Approximate values from a learned model:

Si–N–H glass (64 at.% Si, 24 at.% N and 12 at.% H, ρ = 1.983 g/cm³) / ML-r2SCAN+rVV10 (remark: a learned potential made the glass) / elastic modulus 87 GPa
RhCu5 [I-4m2] / ML-r²SCAN / B<sub>0</sub> 178 GPa